Estimated by a model fitted to DFT

We ran ML-r2SCAN on N_Si with a neighbouring V_Si in charge state +1 in 3C-SiC and found that its migration barrier is 6.72 eV.